Output of a DFT surrogate for real and hypothetical materials (not calculations).

According to ML-r2SCAN with HSE06's shift, amorphous arsenic-antimony-selenium (51 at.% As, 16 at.% Sb and 33 at.% Se) (remark: a learned potential made the glass; this method failed a lab check) has an estimated optical band gap (Tauc) of 0.97 eV.